# Properties predicted by machine learning for possibly hypothetical materials (not calculations)

Compound	Symmetry	System	Method	Surface energy [J/m^2]
(11-22)-oriented CoSc3Si4 surface	P3	-	ML-DFT-PBEsol	1.59
(112)-oriented MnMoNi6 surface	P4/mmm	-	ML-DFT (r2SCAN)	2.28
(10-11)-oriented BN3Ti4 surface	P6_3/mmc	-	ML-DFT-PBEsol	2.49
(100)-oriented Al6Ni6Ti surface	Immm	-	ML-DFT (r2SCAN)	2.02
(010)-oriented PaScSe4 surface	C2/m	-	ML-r2SCAN+rVV10	0.45
TmIn3C	Pm-3m	(110) surface	ML-DFT (r2SCAN)	0.62
(131)-oriented B6Co3Lu2 surface	Cmmm	-	ML-DFT (r2SCAN)	2.35
(01-15)-oriented ordered Ti0.25Zr0.75N surface	R-3m	-	ML-DFT-PBEsol	2.03